ML estimates for known or invented materials (not first-principles results)

Formula & Symmetry & Functional & Mean electron effective mass [electron masses] \\
\hline
GeF3 & P42/mcm & ML-r2SCAN & 0.68 \\
ordered ZnSn$_{0.5}$Ge$_{0.5}$P$_{2}$ & P1, triclinic & ML-r2SCAN & 0.35 \\
Sr$_{5}$N$_{2}$Te$_{2}$ & C2/m, monoclinic & ML-r2SCAN & 0.34 \\
Ba$_{3}$AlN$_{3}$ & R-3, rhombohedral & ML-r2SCAN & 0.57 \\
Ni2K3Se6 & R3 & ML-r²SCAN+rVV10, without spin-orbit coupling, over all directions & 1.81 \\
CaMgCl4 & P21 & ML-r2SCAN & 0.71 \\
NiMn2SnO6 & P1 & ML-r²SCAN+U & 1.46 \\
MgMnCr4Se8 & F-43m & ML-r²SCAN+rVV10 & 0.65 \\
N$_{8}$H$_{24}$Y$_{2}$O$_{20}$P$_{4}$ & P-1, triclinic & ML-r²SCAN+rVV10 & 4.2 \\
NaBi$_{2}$NbO$_{6}$ & R3, rhombohedral & ML-r2SCAN & 1.54 \\
Cs$_{2}$CaEuSb$_{2}$ & P-4m2, tetragonal & ML-r²SCAN+rVV10 & 0.52 \\
Cs$_{2}$HgV$_{2}$O$_{7}$ & Imm2, orthorhombic & ML-r2SCAN & 5.6 \\